Neither calculated nor measured, every value below is a machine-learned model's estimate of what the named method would find. Some random noise has been added.

The predicted binding energy of the added interstitial for the defect in Si made by adding an extra Zn atom between lattice sites to a complex of one vacancy and one Al on adjoining lattice sites (remark: all defects neutral), using ML-predicted HSE06, is about 4.02 eV.
Evaluating the binding energy (energy released when two neutral defects form a neutral pair) for the Ta interstitial and B on the Ge sublattice side by side in SiGe (F-43m) with ML-predicted HSE06 gives about 1.0 eV.
The short answer is that the ML-predicted HSE06 pair stabilization energy (energy saved by combining two neutral defects into a neutral complex) for germanium with a substitutional Sb atom sitting right next to a single H atom replacing Ge is 1.6 eV.
Here the total neutral-cluster binding energy for a vacancy decorated with one Ga and two Sb on adjacent substitutional sites in germanium is given by ML-predicted HSE06 as 3.8 eV.
The ML-predicted HSE06 result for the trapping energy (energy released when the neutral cluster binds one more neutral interstitial) of the complex formed when one Cr atom in an interstitial position joins the vacancy-dopant cluster Bi2V in silicon is 2.3 eV.
If you need the interstitial trapping energy (energy before capture minus energy after, neutral charge states throughout) for an interstitial N atom added to a cluster of one Bi substituted next to a vacancy in silicon, ML-predicted HSE06 gives 3.57 eV.
For a monovacancy with two Sn substituted in its first shell in silicon after capturing the Co_i defect, the ML-predicted HSE06 attachment energy (one extra neutral interstitial joining a neutral cluster, positive if bound) is 2.82 eV.
The ML-predicted HSE06 data give the binding energy (energy released when two neutral defects form a neutral pair) for La on the Ge sublattice paired with S at a site normally held by Ge at nearest-neighbour distance in SiGe, ordered as zinc blende (the real alloy is random) as 1.8 eV.
Density functional theory with ML-predicted HSE06 puts the pair binding energy for the Ag_i defect as a nearest neighbour of Zn occupying one Ge site in germanium (remark: all defects neutral) at 1.9 eV.
